Estimates, from a fitted model

# ML-estimated elastic constant C11 [GPa]; ML-estimated volume per atom [Å³]; ML-estimated bulk modulus K [gigapascals]
CaCo(CO3)2 is 200 10.60 100
Ti3Si is 210 15.87 127
Mn(ClO3)2 is 37 15.40 15.0
Na4Zn2InCl11 is 30 24.8 18.6
FeRh3 is 320 13.44 231
SrH5BrO3 is 55 11.71 30.8
Ge0.85Sn0.15 is 110 24.1 71
WCo is 420 13.09 284
Cu2.9492Al0.9088Zn0.0114Be0.1306 is 150 12.35 130
Zn3Sc2(GeO4)3 is 240 11.22 156
K3Dy2Er3Ti2S13 is 90 24.0 47.3
Tb0.3Ho0.7 is 73 31.3 40.1
Y2ReGe3C2 is 200 16.48 118
Co2.97Zn0.95Si0.06N0.95O0.07 is 330 10.53 200
CuTe0.4S0.6 is 76 18.82 53
Ce2Ge0.02Si0.98 (P6_3/mmc) is 71 27.9 44.2
Pr0.02Nd0.98 is 54 34.3 32.3
ZrN0.294Br0.686 is 160 20.3 63
CeTi4Bi12 is 100 26.4 64
SeF6 is 9 14.77 6.9
BaClBr is 55 31.3 31.6
CsSr0.01Mg0.99F3 is 80 16.57 44.6
CrNiBi is 140 17.83 96
HoP0.6V0.4O4 is 260 12.32 144